- amorphous Sn50Co26Zn24 oxide: ML-r2SCAN (remark: a learned potential made the glass) static dielectric constant 14.5
- monoclinic Ag2Sc2SnS6 [C2/m, monoclinic]: ML-r2SCAN shear modulus 15.8 GPa
- monoclinic PrY15Mo16O48 [Cm, monoclinic]: ML-r2SCAN+U energy of formation -2.95 eV/atom
- BaTlSiNiSnSe7 [P4/nbm]: ML-r2SCAN+rVV10, without spin-orbit coupling, averaged at 300 K, over all directions mean hole mass 3.19 mₑ
- Al2GeO5 [Pnma], Be on Ge's site, in the growth that favours it most: ML-r2SCAN with HSE06 band edges (remark: further charges may be stable) formation energy with Fermi level in mid gap 2.08 eV
- largely disordered Tl3Ni on amorphous ZrO2: ML-r2SCAN (remark: a learned potential made the glass; this method failed a lab check) effective work function 3.89 eV
- GaAs/AlSb heterojunction on In0.1875Al0.1875Ga0.625As(110): ML-HSE06 + spin-orbit coupling (remark: this method failed a lab check) hole barrier from the first layer into the second -0.62 eV
- KTaO3/NaTa0.5Sb0.5O3 heterojunction on NdGaO3(001): an ML model of a dielectric-dependent hybrid + spin-orbit coupling (remark: this method failed a lab check) hole barrier from the first layer into the second 0.47 eV
- rhombohedral RbBiTe2 (10-14) surface [R-3m, rhombohedral], from the bulk band edges: ML-HSE06 ionization energy 4.89 eV
- tetragonal BiLa(SbO4)2 [I-4m2, tetragonal]: ML-r2SCAN energy of formation -1.94 eV/atom
- orthorhombic InAsS [Pbam, orthorhombic]: ML-r2SCAN electronic permittivity by r2SCAN 8.3
- tetragonal MnMo3N4 [I-42m, tetragonal]: ML-r2SCAN energy of formation -0.47 eV/atom
- cubic In3Mg3N [Fd-3m, cubic]: ML-r2SCAN+rVV10 bulk modulus 64 GPa
- rhombohedral Rh3Al2Bi2 (0001) surface [R-3m, rhombohedral]: ML-r2SCAN work function 4.03 eV
- CuPd (110) in contact with CeO2 (111): ML-r2SCAN+rVV10 (remark: this method failed a lab check) work of separation 1.42 J/m²
- AcCo2Si2 [P21/c], (11-2) surface: ML-RPBE adsorption energy of N by RPBE -0.62 eV